- Al2Ir3Si (R-3m): ML-r2SCAN meta-GGA imaginary dielectric function ε2 (interband only) at 1.5 eV 17.5